ML-r2SCAN+U gives MgNi2SbS6 [P1] an estimated logarithmic volume derivative of the minimum direct bandgap of 1.44 eV.
ML-r2SCAN gives Sr6GaN5 [P63/mcm] an estimated logarithmic volume derivative of the minimum direct bandgap of -0.24 eV.
ML-r2SCAN+U gives NaGaO2 (sodium metagallate) [P63/mmc] an estimated logarithmic volume derivative of the minimum direct bandgap of -8.10 eV.
ML-r2SCAN gives Cr2HK2O10P [P3221] an estimated logarithmic volume derivative of the minimum direct bandgap of -0.24 eV.